Approximate values from a learned model for known or invented materials:

According to ML-r2SCAN meta-GGA, Sc3CoNi2 in Cmmm has a modulus of rigidity of 55 GPa. At the ML-r2SCAN meta-GGA level, lithium bromide in P63/mmc shows a modulus of rigidity of 15 GPa. At the ML-r2SCAN+rVV10 level, AgHgAlTe3 in Cm shows a modulus of rigidity of 15 GPa. According to ML-r2SCAN meta-GGA, Na6ThSi2Sb3Pt11 in P-6m2 has a modulus of rigidity of 32 GPa. According to ML-r2SCAN meta-GGA, Ca12Cr2Pd4PtRh2 in Pnma has a modulus of rigidity of 21 GPa. According to ML-r2SCAN meta-GGA, La8Al9Cu3Si4Au16 in R3m has a modulus of rigidity of 39 GPa. At the ML-r2SCAN meta-GGA level, Be5Al2P in I4/mmm shows a modulus of rigidity of 53 GPa. According to ML-r2SCAN meta-GGA, Sc2Os3Ge in R-3m has a modulus of rigidity of 62 GPa. According to ML-r2SCAN meta-GGA, Hf3Ti3GeSi2 in P-62m has a modulus of rigidity of 94 GPa. At the ML-r2SCAN meta-GGA level, TiRuPtZn in F-43m shows a modulus of rigidity of 103 GPa. According to ML-r2SCAN meta-GGA, Zr2V2CuAsAu in Cmmm has a modulus of rigidity of 71 GPa. According to ML-r2SCAN+rVV10, Sc2Al2Bi in P4/mbm has a modulus of rigidity of 40 GPa.